Estimates from a network trained on simulations for known or invented materials (not calculations):

Ti4RuGa3 (No. 123)
functional: ML-r²SCAN
intraband plasma frequency: 2.8 eV

La2Mg16Ru (No. 160)
functional: ML-r²SCAN
intraband plasma frequency: 2.5 eV

Y6Mn3Ni7Ga2 (No. 12)
functional: ML-r²SCAN
intraband plasma frequency: 1.9 eV

Mn2Pd7Au3 (Fmmm)
functional: ML-r²SCAN
intraband plasma frequency: 4.6 eV

CuAu2GeSe4 (No. 82)
functional: ML-r²SCAN
intraband plasma frequency: 2.6 eV

MgZn2GaCoNi (No. 99)
functional: ML-r²SCAN
intraband plasma frequency: 4.2 eV

Mo2GeAs (No. 187)
functional: ML-r²SCAN
intraband plasma frequency: 4.4 eV

Zr4Co3Ga16 (Fm-3m)
functional: ML-r²SCAN
intraband plasma frequency: 2.6 eV

KHf2TlSe4 (No. 38)
functional: ML-r2SCAN+rVV10, from the Fermi surface
average plasma frequency: 2.1 eV

EuHf4Ge2Ir3Ru2 (Cmcm)
functional: ML-r²SCAN
intraband plasma frequency: 2.3 eV

AlV3B12Mo6Pd3 (No. 38)
functional: ML-r²SCAN
intraband plasma frequency: 3.0 eV

antiperovskite Co3PdN
functional: ML-r²SCAN
intraband plasma frequency: 3.6 eV